README: all listed values are machine-learned estimates of what the stated method would give and should not be cited as calculations or measurements. Some random noise has been added.

As for the complex formed when an extra Ni atom between lattice sites joins a dopant-vacancy complex of composition N2V in Si, the trap binding energy (last interstitial only, all species neutral, positive if trapped) with surrogate HSE06 comes out at about 2.3 eV.
Property: film-substrate work of separation (including relaxation, with the impurity remaining on the surface where it is more stable); system: the RuAl(110)-on-bixbyite-structured In₂O₃(110) interface carrying a sheet density of 1.1e15 F atoms per cm² (remark: this method failed a lab check: a work of adhesion's change between two substrates); surrogate r2SCAN+rVV10 value: 1.56 J m-2.
Estimated bulk-to-interface segregation energy for a single N atom replacing Si at an interface site in the a-Zr₀.₆Tm₀.₄O₁.₅₄N₀.₁₇/Si(001) stack (remark: an idealized interface; a learned potential made the glass) (surrogate r2SCAN): -2.37 eV.
This section concerns 1L-MoSe₂ with an added Fe atom on top of the layer sitting right next to C at a site normally held by Se, whose binding energy (cost of moving the two defects far apart, all species neutral) in surrogate HSE06 is about 2.0 eV.
The short answer is that the surrogate r2SCAN+rVV10 relaxed adhesion energy (work per area to split the interface, minimized over which surface keeps the impurity) for the Ni(111)/SnO₂(100) interface after the addition of a sheet density of 8.2e14 F atoms per cm² (remark: this method failed a lab check: a work of adhesion's change between two substrates) is about 1.7 J m-2.
Estimated binding energy (positive if they attract) (between neutral defects) for the gold interstitial next to the boron interstitial in cubic diamond (carbon) (surrogate HSE06): 3.0 eV.
Surrogate r2SCAN film-substrate work of separation (including relaxation, with the impurity remaining on the surface where it is more stable) for Os(0001) deposited over 9.6e14 atoms/cm² of S on RuSi(110) (remark: not checked against measurements): 0.5 J m-2.
